Surrogate-model predictions

Rh(001) coating on TiO2-terminated BaTiO3(001) (cubic perovskite type)
functional: ML-predicted r²SCAN+rVV10
remark: this method failed a lab check: a work of adhesion's change between two substrates
work of separation: 1.87 J/m²

hexagonal Mo2GaC(0001) on rhombohedral Th3N4(0001)
functional: ML-predicted r²SCAN+rVV10
remark: this method failed a lab check: work of separation
work of separation: 3.19 J/m²

fcc Al(111) on cubic LaH2(111)
functional: ML-predicted r²SCAN+rVV10
work of separation: 1.53 J/m²

hexagonal NiAs(10-11) on hexagonal PtSn(10-11)
functional: ML-predicted r²SCAN+rVV10
work of separation: 2.19 J/m²

cubic ZrRh3(100) on WC-type ZrTe(10-10)
functional: ML-predicted r²SCAN+rVV10
work of separation: 2.62 J/m²

Ag(001) coating on YF3(010) (β-YF3 type)
functional: ML-predicted r²SCAN+rVV10
remark: this method failed a lab check: a work of adhesion's change between two substrates
work of separation: 0.4 J/m²

orthorhombic SrRuO3(010) on cubic LaNi2(100)
functional: ML-predicted r²SCAN+rVV10
work of separation: 3.95 J/m²

D03 Fe3Si(110) on tetragonal TiAl3(001)
functional: ML-predicted r²SCAN+rVV10
work of separation: 3.69 J/m²

bcc Na(110) on pyrochlore Gd2Ti2O7(110)
functional: ML-predicted r²SCAN+rVV10
remark: this method failed a lab check: work of separation
work of separation: 0.9 J/m²

cubic MgAg(110) on B2 HoMg(110)
functional: ML-predicted r²SCAN+rVV10
work of separation: 1.93 J/m²

Fm-3m Ag(100) on Fd-3m LuIr2(110)
functional: ML-predicted r²SCAN+rVV10
work of separation: 2.66 J/m²

rhombohedral Ni3Se2(10-11) on tetragonal SnO(001)
functional: ML-predicted r²SCAN+rVV10
remark: this method failed a lab check: work of separation
work of separation: 0.57 J/m²

Os(0001) on B-ended MgB2(0001) (aluminium diboride structure)
functional: ML-predicted r²SCAN+rVV10
remark: this method has passed no lab check, and failed one on pairs that react
work of separation: 5.56 J/m²

orthorhombic YSi(111) on hexagonal Sr(0001)
functional: ML-predicted r²SCAN+rVV10
work of separation: 1.24 J/m²

bcc Ta(110) on CsCl-type NdCd(100)
functional: ML-predicted r²SCAN+rVV10
work of separation: 2.89 J/m²

P6422 TaSi2(10-11) on C2/c NdNbO4(010)
functional: ML-predicted r²SCAN+rVV10
remark: this method failed a lab check: work of separation
work of separation: 1.14 J/m²

cubic TmAu(100) on monoclinic HfZrO4(001) [ferroelectric hafnia (100)]
functional: ML-predicted r²SCAN+rVV10
remark: this method failed a lab check: work of separation
work of separation: 2.69 J/m²

hexagonal AuSn(10-10) on tetragonal BaNb7O9(001)
functional: ML-predicted r²SCAN+rVV10
work of separation: 0.94 J/m²

trigonal Ta2C(0001) on orthorhombic Ti6Ge5(010)
functional: ML-predicted r²SCAN+rVV10
work of separation: 4.27 J/m²

R-3c Zr3O(0001) on Fm-3m RbBr(110)
functional: ML-predicted r²SCAN+rVV10
remark: this method failed a lab check: work of separation
work of separation: 0.6 J/m²

oP10-CrB4(101) on hcp Er(10-10)
functional: ML-predicted r²SCAN+rVV10
work of separation: 3.87 J/m²

Pnnm CuSe2(010) on C2/c Cu6Sn5(100)
functional: ML-predicted r²SCAN+rVV10
work of separation: 0.86 J/m²

Be(0001) on Ni2Si(101) (Co2Si structure)
functional: ML-predicted r²SCAN+rVV10
remark: this method has passed no lab check, and failed one on pairs that react
work of separation: 3.38 J/m²

P-3m1 MgBe2N2(0001) on Pbca HfO2(010)
functional: ML-predicted r²SCAN+rVV10
work of separation: 1.48 J/m²

Fd-3m ZnCr2O4(111) on Pmc21 ScAlN2(100) [wurtzite (11-20)]
functional: ML-predicted r²SCAN+rVV10
work of separation: 2.23 J/m²

Sb(0001) coating on WB(112) (α-MoB type)
functional: ML-predicted r²SCAN+rVV10
remark: this method has passed no lab check, and failed one on pairs that react
work of separation: 1.22 J/m²

tetragonal Hf5Te4(110) on monoclinic LaNbO4(010)
functional: ML-predicted r²SCAN+rVV10
remark: this method failed a lab check: work of separation
work of separation: 0.89 J/m²

orthorhombic CuSbS2(001) on tetragonal PrOI(001)
functional: ML-predicted r²SCAN+rVV10
work of separation: 0.22 J/m²

P-AuBr(001) on cubic PbS(111)
functional: ML-predicted r²SCAN+rVV10
work of separation: 0.21 J/m²

cubic RuAl(100) on cubic Fe(100)
functional: ML-predicted r²SCAN+rVV10
work of separation: 6.26 J/m²

Fd-3m SrPd2(111) on P-3m1 TiSe2(0001)
functional: ML-predicted r²SCAN+rVV10
work of separation: 1.49 J/m²

rhombohedral InF3(10-14) on cubic Cs2TeCl6(110)
functional: ML-predicted r²SCAN+rVV10
work of separation: 0.56 J/m²